Estimates, from a fitted model

Columns: ML-estimated band gap [electronvolts]; ML-estimated Debye temperature Θ_D [kelvin]
Rb2Nb15O32 = 0.55 486
TiPN3 (C2/c) = 2.0 729
Ca3P0.9N0.1I3 (I4132) = 2.7 212
Zr0.8Hf0.2TeO = 1.0 240
Ba3B1.51Sb0.49S6 = 2.9 219
Ba2TlCu3S5 = 0.9 236
Al0.57In0.43N = 3.1 589
Ho2ZnSn6Se7S9 = 1.6 212
As0.4V1.6Au4O11 = 1.8 242
NaAg0.05Cu0.95ZrS3 = 1.5 277
Tm(AgS)3 = 1.7 198
Cs2Cd0.19Hg5.81S7 = 1.6 147
Cu2ZnSn0.27Ge0.73S4 = 1.9 336
GaInLi2Se4 = 2.8 243
Cr0.1854Ga0.7416Te = 1.0 191
RbGd2Ag3Se5 = 1.7 190
Al0.95Ga0.05As = 2.2 386
K1.8Li0.2CuZrO4 = 2.3 395
La3SmSe6 = 1.4 233
Ca8Y5O15F = 6.0 522
Al0.3In0.7As (P63mc) = 1.1 269
Ga1.95Cu0.07Se2.93 = 2.0 244
InP0.86Sb0.14 = 1.0 278
MgAl2Se4 (Pnma) = 3.3 285
K2.85Gd0.15AuO = 1.5 183
RbNb0.6Zr1.4PSe10 = 1.4 165
Cu0.9Mn0.1PO5.5H4 = 3.4 427
Ba2Sb2S7 = 2.3 204
Lu0.75Y0.25I3 = 3.7 118
Cs2Se = 3.3 114
CuBiP1.8Zr0.2S6 = 1.4 235
W2PbO8 = 2.7 272